VNiSbO₆ in P-31c, no. 163, 300 K
functional: ML-r2SCAN+U
monoisotopic lattice thermal conductivity: 6 W m-1 K-1

amorphous Te-Ge-Ga (28 at.% Ge and 10 at.% Ga, balance Te)
functional: ML-r2SCAN+D3
remark: a learned potential made the glass
energy of formation: 0.0 eV per atom

TaAg3Po4 in P-43m, (100) surface
functional: ML-r2SCAN+rVV10
surface formation energy: 0.4 J m⁻²

Cd₃TiHf₃Li₆ in Ibam, no. 72
functional: ML-DFT (r2SCAN)
predicted E_g: 0.0 eV

ZnWO₄(010) (wolframite structure) covered by W(110)
functional: ML-r2SCAN+rVV10 with HSE06 band edges
n-type Schottky barrier height: 0.4 eV

HfAl₂CaO₆(010) slab in Pmc2₁, no. 26, from the bulk band edges
functional: ML-hybrid DFT (HSE06)
E_vac − E_VBM: 8.1 eV

BiSbSeCl₄ in I-4, no. 82, neutral Se monovacancy (VSe), selenium-rich environment
functional: ML-r2SCAN+rVV10
defect formation energy: 1.4 eV

CuK₂Br₂At₂ in R32, no. 155
functional: ML-r2SCAN+rVV10
heat of formation: -1.1 eV per atom

strontium pyroantimonate in Ima2, no. 46
functional: ML-DD-r2SCANH with spin-orbit coupling
predicted E_g: 4.6 eV

UTaMnO₆ in P4₂nm, no. 102, 300 K
functional: ML-r2SCAN+U
monoisotopic lattice thermal conductivity: 5 W m-1 K-1

amorphous Si47Hf37Ba16 oxide
functional: ML-r2SCAN+rVV10
remark: a learned potential made the glass
mass density (ρ): 5.2 g/cm3

Ca₅BaTe₆ in C2/m, no. 12, Pm atom occupying a Ca lattice site (PmCa)
functional: ML-r2SCAN+rVV10 with HSE06 band edges
remark: further charges may be stable; 4f levels left out
trap level E_t − E_v (1+/0): 2.2 eV